{"compound": "orthorhombic Na2MgAsP6S19", "space_group": "No. 23", "method": "ML-r2SCAN", "V/N [A^3/atom]": 25.0}